| Compound | Symmetry | Case | Functional | Remark | Result |
|---|---|---|---|---|---|
| La4Mg3Sn intermetallic | #166 | (01-12) face | ML-RPBE | - | adsorption energy of S by RPBE -3.27 eV |
| Fe4N4Sn3 | #139 | - | ML-DFT (r2SCAN) | - | shear modulus 42.1 GPa |
| PdBi2/Si(100) contact, with segregated Ba | - | - | ML-r2SCAN with HSE06 band edges | this method failed a lab check | electron barrier 0.48 eV |
| calcium niobium oxide CaNb2O4 | #35 | - | ML-hybrid DFT (HSE06) | - | electronic permittivity 7.70 |
| InP/Al0.4375Ga0.5625As0.1875P0.8125 on Ge(110) | - | - | ML-HSE06 + SOC | this method failed a lab check | hole barrier from the first layer into the second 0.28 eV |
| zirconium vanadium nitride ZrVN | #129 | (102) face | ML-DFT-PBEsol | - | surface energy 2.40 J/m² |
| strontium gold aluminum germanide Sr2Au3Al4Ge | #115 | (101) face | an ML model of the study of adsorption in HSE06 (starting from r2SCAN+rVV10's structures) | - | adsorption energy of H by HSE06 -0.39 eV |
| CaxPb1−xTiO3 (x = 0.5)/KTaO3, (001) orientation, at the in-plane lattice constant of SrSnO3 | - | - | an ML model of a dielectric-dependent hybrid + SOC | this method failed a lab check | electron barrier from the first layer into the second 0.16 eV |
| amorphous 43.8TeO2-43.8SiO2-12.4Y2O3 (mol%) | - | - | ML-DFT (r2SCAN) | a learned potential made the glass | static dielectric constant 11.4 |
| CsSi (cesium monosilicide) | #137 | - | ML-DFT (r2SCAN) | - | estimated band gap 1.54 eV |
| CaLaYCo2ThO8 | #8 | (111) face | ML-DFT (r2SCAN) | - | surface energy 1.04 J/m² |
| calcium manganese oxide Ca5MnO6 | #12 | - | ML-DFT (r2SCAN) | - | shear modulus 77 GPa |
| Pm-3m ScF3(110) on P3121 BaZnO2(01-12) | - | - | ML-r2SCAN+rVV10 with HSE06 band edges | - | valence offset (film less substrate) -3.84 eV |
| HfO2 covered by BeTi | - | - | ML-DFT (r2SCAN) | a learned potential made the glass; this method failed a lab check | effective work function 3.58 eV |
| YIr/3C-SiC(100) contact | - | - | ML-r2SCAN with HSE06 band edges | this method failed a lab check | electron barrier 0.48 eV |
| a-Sb64Sn10Te26 | - | - | ML-r2SCAN+rVV10 | a learned potential made the glass | density 6.18 g/cm³ |
| MnRhIrPt | Pmmm | - | ML-r2SCAN, quasi-harmonic to first order | - | mean linear thermal expansion at 300 K by r2SCAN 9.2 10⁻⁶/K |
| Ge2SeS | #14 | - | ML-DFT (r2SCAN) | - | hole mass 0.73 m_e |
| osmium boride Os2B | #140 | (112) face | ML-DFT (r2SCAN) | - | surface energy 3.01 J/m² |
| CaZrO3 (calcium zirconium trioxide) | #221 | (001) face | ML-DFT (r2SCAN) | - | ionization potential 5.41 eV |
| InAs/In0.3125Ga0.6875Sb on InP(110) | - | - | ML-HSE06 + SOC | this method failed a lab check | hole barrier from the first layer into the second -0.82 eV |
| a-Ge22As11Se67 | - | - | ML-r2SCAN with HSE06's shift | a learned potential made the glass; this method failed a lab check | estimated Tauc gap 1.72 eV |
| ScB12/6H-SiC(000-1) contact | - | - | ML-r2SCAN with HSE06 band edges | this method failed a lab check | electron barrier 1.68 eV |
| Zr3V4Ge2N10 | #164 | - | ML-DFT-PBEsol | - | resistivity at 300 K 52 μΩ cm |
| palladium hafnium oxide Pd2HfO6 | #60 | - | ML-DFT (r2SCAN) | without LO-TO splitting | highest zone-center phonon frequency 737 cm⁻¹ |
| Ba2GeS2Se2 | #11 | (10-1) face, from the bulk band edges | ML-r2SCAN+rVV10 | - | ionization potential 4.48 eV |
| CoAl(110) on top of MgTiO3(10−14) (ilmenite type) | - | - | ML-r2SCAN+rVV10 | this method failed a lab check | work of separation 1.16 J/m² |
| La4Sc2W3O18 | Ccce | - | ML-DFT (r2SCAN) | - | static dielectric constant 26.6 |
| PtAl3O6H2 | #164 | - | ML-r2SCAN+rVV10 | - | bulk modulus 191 GPa |
| nickel zinc oxide NiZn3O4 | #63 | (110) face | ML-DFT (r2SCAN) | - | surface energy 1.05 J/m² |
| GeOSe | #129 | T = 300 K | ML-DFT (r2SCAN) | - | isotopically pure lattice thermal conductivity 9.8 W/(m K) |
| LaZrTa7Sb | P63/mmc | - | ML-DFT (r2SCAN) | - | bulk modulus 139 GPa |